Read every value below as a machine-learned estimate of what the stated method would give, not as a calculation or measurement. Some random noise has been added.

The value we adopt for the ML-r2SCAN interfacial segregation energy (energy at the preferred interface site, taking the semiconductor interior as zero) of an interface between Mo and Si(111) containing a single B interstitial (remark: an idealized interface) is -4.22 eV.
The defect-pair binding energy that ML-HSE06 assigns to Li substituting for Ge immediately neighbouring Mg at a site normally held by Ge in SiGe (F-43m) (remark: all defects neutral) is 2.3 eV.
With exchange and correlation described by ML-HSE06, the pair binding energy (energy of the isolated neutral defects minus that of the neutral pair) for quartz-type GeO2 with Ag at an interstitial site sitting right next to the F_i defect is about 4.18 eV.
Result for a defect pair in germanium with one Pt atom in an interstitial position next to substitutional As, ML-HSE06 level, neutral binding energy (referenced to the two isolated neutral defects, positive if pairing is favoured): 0.3 eV.
As for the dopant-decorated vacancy Be3V in germanium with C at an interstitial site attached, the neutral-interstitial binding energy with ML-HSE06 comes out at 4.6 eV.
At the ML-r2SCAN level, the work of separation after relaxation for In(101) deposited over 4.4 atoms/nm² of C on zircon-type ScPO4(100) (remark: not checked against measurements) is 0.3 J/m².
For a system consisting of scheelite-type SrMoO4(001) coated with Zn(0001), with H at a coverage of 2/3 ML at the boundary (remark: this method failed a lab check: a work of adhesion's change between two substrates), the ML-r2SCAN+rVV10 separation energy per unit area (after relaxation, impurity kept on the side that minimizes the energy) is about 0.3 J/m2.
Within the ML-HSE06 approximation, the total cluster binding energy for a monovacancy with two N and two Bi substituted in its first shell in silicon (remark: all defects neutral) takes the value about 8.4 eV.
Applied to the first-neighbour pair formed by one La atom in place of a host Si atom and a single As atom replacing C in 3C-SiC, ML-HSE06 gives the defect binding energy (pair and separate parts all uncharged, positive means bound) as 1.47 eV.
For zinc-blende ZnTe with an interstitial Zr atom sitting right next to the Nb interstitial, ML-HSE06 gives the neutral complex binding energy as 1.0 eV.
With the ML-r2SCAN+rVV10 functional, the relaxed film-substrate work of separation for an overlayer of Mo(110) on aluminium diboride-type ScB2(10-11) with Cl at 4.8 atoms per nm² at the buried interface (remark: this method has passed no lab check, and failed one on pairs that react) works out to about 0.4 J/m2.
For the neutral-pair binding energy (positive when the pair is more stable than its separate neutral parts) for Al on the Si sublattice next to an interstitial S atom in hafnon, HfSiO4, the ML-HSE06 value is 1.86 eV.
Density functional theory with ML-HSE06 puts the defect-pair binding energy (all species neutral, positive for attraction) for Pt occupying one Ge site next to substitutional S on the Ge site in Ge at about 1.7 eV.
With the ML-HSE06 functional, the neutral complex binding energy for an empty O lattice site as a nearest neighbour of an interstitial Mn atom in SrTiO3 (I4/mcm) works out to 1.8 eV.
When the 1NN complex of Pt substituting for In with Ti occupying one In site in InGaZnO4 is treated with ML-HSE06, the defect-pair binding energy (all species neutral, positive for attraction) is 0.18 eV.
Modelling LaAlO3 (R-3c) containing the Co-on-La substitution and S occupying one O site as nearest neighbours (remark: all defects neutral) with ML-HSE06, one finds that the defect-pair binding energy is about 1.3 eV.
